Read every value below as a machine-learned estimate of what the stated method would give, not as a calculation or measurement. Some random noise has been added.

[estimated r2SCAN+rVV10] The relaxed adhesion energy (work per area to split the interface, minimized over which surface keeps the impurity) for the Sb(0001)/S-terminated 211 MAX-type Ti2SC(0001) junction incorporating Ti at a coverage of 0.43 ML (remark: this method has passed no lab check, and failed one on pairs that react) is 1.0 J/m2.
The interstitial detachment energy (cost of moving the added interstitial far from the cluster, all species neutral) obtained with estimated HSE06 for the dopant-decorated vacancy In3V in diamond cubic Si after capturing H at an interstitial site is 2.3 eV.
Based on estimated r²SCAN, the work of separation for the Ag(111)/rutile-type IrO2(100) junction incorporating 7.1 S atoms per square nanometre (remark: not checked against measurements) is estimated at 0.8 J/m2.
The short answer is that the estimated r²SCAN energy of segregation (dopant at the optimal interface site minus dopant in the semiconductor) for an interstitial Zr atom placed at the TiB2-on-Si(111) interface (remark: an idealized interface) is about -1.6 eV.
For the best-site segregation energy (interface minus semiconductor interior) of interstitial Sc at the boundary between Si(110) and a film of WGe2 (remark: an idealized interface), estimated r²SCAN yields -2.7 eV.
Method: estimated HSE06; property: pair binding energy (positive means attraction) for neutral pair from neutral constituents; structure: the As–Si complex (As_B–Si_N) in boron nitride (BN) (F-43m, no. 216); value: 4.1 eV.
Estimated r²SCAN | an interstitial B atom at the buried interface of CaSi-covered Ge(001) (remark: an idealized interface) | segregation energy (best interface site versus semiconductor bulk, negative values favour pile-up) | -3.61 eV
Entry for the Ag(111)/HfO2(111) (baddeleyite type) interface with 10.3 Cl atoms per square nanometre (remark: not checked against measurements): estimated r²SCAN relaxed separation energy per unit area = 0.2 J/m2.
Here the work of adhesion (energy per area to part the interface into relaxed surfaces, leaving the impurity where the energy is lower) for the Bi(0001)/ruthenium diboride-type OsB2(110) interface after the addition of S at a coverage of 2.43 ML (remark: this method has passed no lab check, and failed one on pairs that react) is given by estimated r2SCAN+rVV10 as 0.5 J/m2.
The table lists the estimated HSE06 attachment energy (one extra neutral interstitial joining a neutral cluster, positive if bound) for the complex formed when one Cr atom in an interstitial position joins a complex of one vacancy and two N on adjoining lattice sites in diamond cubic Si (Fd-3m, #227) as 1.6 eV.
Here the binding energy of the complex for neutral defects (isolated defects minus complex) for the complex formed by La replacing Si and vanadium replacing N in sinoite (disilicon dinitride oxide) is given by estimated HSE06 as 2.9 eV.
Q: What is the estimated r²SCAN dopant segregation energy (positive if the dopant prefers the semiconductor interior to every interface site) for interstitial W in the interfacial region of Zn (hcp)/Si(110) (remark: an idealized interface)? A: about -1.9 eV.
For the Nb_i defect bound to a monovacancy with one In substituted in its first shell in Ge, the incremental binding energy (separate cluster and interstitial minus the combined complex, all neutral) expected from estimated HSE06 is about 2.22 eV.
Method: estimated HSE06; property: E_b (energy released on pairing) for neutral pair from neutral constituents; structure: a Hf_Mg-B_i pair in rock-salt magnesium oxide; value: 2.89 eV.
